This document contains no calculations or measurements, only machine-learned estimates of what each named method would give. Some random noise has been added.

For an overlayer of Al3Sc(111) on B-terminated HfB2(0001) with 6.3e14 atoms/cm² of nitrogen at the buried interface (remark: not checked against measurements), the work of separation (relaxed separated slabs minus the joined interface, per unit area, with the impurity on its preferred side) at the ML-r2SCAN meta-GGA level of theory is about 2.2 J m-2.
For the binding energy (positive if they attract) (between neutral defects) of Ca on Si's site next to S on C's site in 3C-SiC (F-43m), ML-HSE06 hybrid DFT yields 3.3 eV.
Result for CoAl(110) on Ta-terminated tungsten carbide-type TaN(10-11) with 0.69 ML of carbon where the two meet (remark: this method has passed no lab check, and failed one on pairs that react), ML-r2SCAN+rVV10 level, relaxed work of adhesion: about 3.5 J m-2.
The pair binding energy (positive = bound) for neutral pair from neutral constituents obtained with ML-HSE06 hybrid DFT for the Pd–Cd complex (PdSi–CdSi) in 4H-silicon carbide is 0.69 eV.
Entry for Sn(100) on V-terminated V2AlC(0001) with 5.2 nitrogen atoms per square nanometre trapped beneath the film (remark: this method has passed no lab check, and failed one on pairs that react): ML-r2SCAN+rVV10 relaxed separation work = about 1.8 J m-2.
The ML-HSE06 hybrid DFT data give the pair binding energy (energy of the isolated neutral defects minus that of the neutral pair) for one titanium atom adsorbed on the sheet in the first coordination shell of one silicon atom in place of a host Se atom in 1L WSe2 as 2.5 eV.
